Formula & Symmetry & Method & Formation enthalpy [eV per atom] \\
\hline
CoHfSb$_{6}$ & C2/m & ML-DFT-r2SCAN & -0.15 \\
BaMg$_{3}$TaZn$_{12}$Pd$_{2}$ & P4/mmm & ML-DFT-r2SCAN & -0.21 \\
SrAuAl$_{3}$ & C2/m & ML-DFT-r2SCAN & -0.46 \\
MgMo$_{9}$Al$_{2}$ & P2/m & ML-DFT-r2SCAN & -0.08 \\